Estimated by a model fitted to DFT

Ag2BaS2(0001) with a NdGa2(0001) overlayer
functional: ML-predicted r²SCAN+rVV10
remark: this method failed a lab check: work of separation
interfacial work of separation: 1.95 J/m²

Pt3Sn(111) on N-ended TaN(0001) (tungsten carbide structure)
functional: ML-predicted r²SCAN+rVV10
remark: this method has passed no lab check, and failed one on pairs that react
interfacial work of separation: 2.09 J/m²